Machine-learning estimates, not calculations

{"compound": "ZrSi(001) on top of InTaO4(110)", "method": "ML-predicted r2SCAN+rVV10", "remark": "this method failed a lab check: work of separation", "work of separation [J/m²]": 1.9}
{"compound": "Ta2Si(211) on top of Ti2GaC(0001)", "method": "ML-predicted r2SCAN+rVV10", "work of separation [J/m²]": 4.5}
{"compound": "Ti6Ge5(010) on top of HfSi2(010)", "method": "ML-predicted r2SCAN+rVV10", "work of separation [J/m²]": 3.1}
{"compound": "LuPd(100) on top of CsS(011)", "method": "ML-predicted r2SCAN+rVV10", "remark": "this method failed a lab check: work of separation", "work of separation [J/m²]": 1.9}
{"compound": "Pnma CaH2(100) on R-3 SbI3(0001)", "method": "ML-predicted r2SCAN+rVV10", "work of separation [J/m²]": 0.3}
{"compound": "BaNb4O6(001) on top of KHoS2(10-14)", "method": "ML-predicted r2SCAN+rVV10", "remark": "this method failed a lab check: work of separation", "work of separation [J/m²]": 1.5}
{"compound": "FeCo(110) on top of SrF2(111)", "method": "ML-predicted r2SCAN+rVV10", "remark": "this method failed a lab check: work of separation", "work of separation [J/m²]": 0.6}
{"compound": "Fm-3m VN(100) on Fdd2 PtF4(100)", "method": "ML-predicted r2SCAN+rVV10", "remark": "this method failed a lab check: work of separation", "work of separation [J/m²]": 2.7}
{"compound": "Y3Ge5(011) on top of ZrH2(101)", "method": "ML-predicted r2SCAN+rVV10", "work of separation [J/m²]": 2}
{"compound": "Pd3Sn(111) on top of LiPb(11-20)", "method": "ML-predicted r2SCAN+rVV10", "work of separation [J/m²]": 1.8}
{"compound": "ErNiSb(110) on top of InAs(110)", "method": "ML-predicted r2SCAN+rVV10", "work of separation [J/m²]": 1.8}
{"compound": "V5Si3(110) on top of YZn(100)", "method": "ML-predicted r2SCAN+rVV10", "work of separation [J/m²]": 3.4}